Properties predicted by machine learning for known or invented materials

amorphous Si64Al18Sr15B3 oxide | ML-r2SCAN meta-GGA (remark: a learned potential made the glass) | static dielectric constant 5.85